Machine-learning estimates, not calculations

{"formula": "monoclinic ZrO2", "sg": "P21/c", "case": "1NN complex of an extra Cl atom between lattice sites with the Si-on-Zr substitution", "xc": "ML-HSE06", "remark": "shallow levels aren't counted", "transition level below conduction band (+2/+1) [eV]": 4.61}
{"formula": "polar orthorhombic HfO2", "case": "extra Be atom between lattice sites and As substituting for O side by side", "xc": "ML-estimated HSE06", "remark": "shallow levels aren't counted", "E_C − ε(+5/+3) [eV]": 4.35}